Estimated by a model fitted to DFT

| compound | space group | case | theory | diffusion barrier [eV] |
|---|---|---|---|---|
| SiC | P63mc | Si-site Lu with an adjacent Si vacancy [+1], 4H | estimated r2SCAN | 5.79 |